Estimates for ideal, clean interfaces

Within ML-r2SCAN+rVV10, the Pt2Si3(0001) [P63/mmc]/YB4(110) [P4/mbm] interface is found to have a separation work of 3.36 J/m^2.
Within ML-r2SCAN+rVV10, the LaRh(010) [Cmcm]/MoTe2(0001) [P63/mmc] interface (remark: this method failed a lab check: work of separation) is found to have a separation work of 0.78 J/m^2.
Sn-ended Zr2SnC(0001) with a Mo(110) overlayer was studied in ML-r2SCAN+rVV10 (remark: this method has passed no lab check, and failed one on pairs that react), where its ideal work of separation (W_sep) equals 3.62 J/m^2.
Fd-3m NdMg2(110) on P6/mmm TaB2(10-11) was studied in ML-r2SCAN+rVV10, where its separation work equals 2.63 J/m^2.